Learned estimates of DFT results for real and hypothetical materials

Q: What does ML-r²SCAN give for a neutral missing nickel atom in Co8Ni3Pt3 (space group I222) (Ni-rich)?
A: The defect formation enthalpy ΔH_f is 1.38 eV.

Task: estimate the ML-HSE06 result for Ag2GeCl6 (space group Fm-3m).
Answer: predicted band gap 2.52 eV

Q: What does ML-r2SCAN+rVV10 give for a film of Nb3B2(100) [P4/mbm] on Co2Si(001) [Pnma] (remark: this method failed a lab check)?
A: The interfacial work of separation is 4.80 J/m^2.

Task: estimate the ML-r2SCAN+rVV10 result for Sr2CuSbRuPbO (space group P-1).
Answer: enthalpy of formation -1.04 eV atom⁻¹

Q: What does ML-r2SCAN+D3 give for a-Ge58Si9Te20Se13 (remark: a learned potential made the glass)?
A: The formation energy per atom is 0.01 eV atom⁻¹.

Q: What does ML-PBEsol give for a neutral missing carbon atom in VNbC2 (space group R-3m) (C-rich)?
A: The defect formation enthalpy ΔH_f is -0.11 eV.

Q: What does ML-r²SCAN give for a Mn2AlMo2Pt3(001) slab (space group P2/m)?
A: The work function Φ is 4.74 eV.

Task: estimate the ML-r2SCAN+rVV10 with HSE06 band edges result for the Te(10-10) [P3121]/Cu2O(110) [Pn-3m] heterojunction, coincidence cell 2.
Answer: valence band offset ΔE_v (positive if lower in the substrate) 0.54 eV